Formula; Space group; Method; Result
YMg8Cu4; I4/mmm, tetragonal; ML-DFT-r2SCAN; ħω_p 4.63 eV
WIr6; P63/m, hexagonal; ML-DFT-r2SCAN; ħω_p 4.95 eV
Ba2Ga2Sb2O; C2/m; ML-r²SCAN+rVV10; ħω_p 1.21 eV
La6FeIn2; P-62m; ML-DFT-r2SCAN; ħω_p 1.90 eV
BaNi2Au9; P6/mmm, hexagonal; ML-DFT-r2SCAN; ħω_p 3.77 eV
Sr2Y6Al8ZnAu3; P-42m, tetragonal; ML-DFT-r2SCAN; ħω_p 2.42 eV
Ba2Cu; R3m, rhombohedral; ML-DFT-r2SCAN; ħω_p 2.32 eV
HfTiZn4Pt2; Pnc2, orthorhombic; ML-DFT-r2SCAN; ħω_p 3.23 eV
Hf4FeIr3; I4/mmm, tetragonal; ML-DFT-r2SCAN; ħω_p 4.15 eV
Ti2TaC; P4/mmm, tetragonal; ML-DFT-r2SCAN; ħω_p 4.84 eV
LaIr3; P63/mmc; ML-DFT-r2SCAN; ħω_p 3.17 eV
La2IrZn3; R-3m, rhombohedral; ML-DFT-r2SCAN; plasma energy ħω_p (r2SCAN) 4.28 eV
Sr3Ru3Ga; Cmcm, orthorhombic; ML-DFT-r2SCAN; ħω_p 2.79 eV
BaLaRh2As2; P-3m1; ML-DFT-r2SCAN; ħω_p 3.95 eV
Zr2CoNi3Si4; P-4m2, tetragonal; ML-DFT-r2SCAN; ħω_p 3.50 eV
In3Bi2Se2; C2/m, monoclinic; ML-r²SCAN+rVV10, from the Fermi surface; mean plasma energy ħω_p 3.34 eV
SrPdZnSi2; R3m, rhombohedral; ML-DFT-r2SCAN; ħω_p 5.33 eV
BaLa11Pt; C2/m; ML-DFT-r2SCAN; ħω_p 2.02 eV
CaLaGaAl; F-43m; ML-DFT-r2SCAN; ħω_p 4.68 eV
Ag3TeSe2; P21/m; ML-r²SCAN+rVV10; ħω_p 2.54 eV
Rh2ZnGe; P4/mmm, tetragonal; ML-DFT-r2SCAN; ħω_p 5.05 eV
La2ScZnO; P4/mmm, tetragonal; ML-DFT-r2SCAN; ħω_p 3.33 eV
Mn3Al33Bi3Ir2W; I4/mmm, tetragonal; ML-DFT-r2SCAN; ħω_p 2.55 eV
Sb3Fe8Au; Cmcm, orthorhombic; ML-DFT-r2SCAN; ħω_p 3.69 eV